crystal	symmetry	system	method	antisite pair formation energy (nearby sites) [eV]
TiV3Bi4Se3	P63/mmc	Se and V on each other's sites, charge: 0	ML-r²SCAN	3.96
SrMg$_2$	#194	Mg–Sr exchange defect, charge: 0	ML-r²SCAN	1.19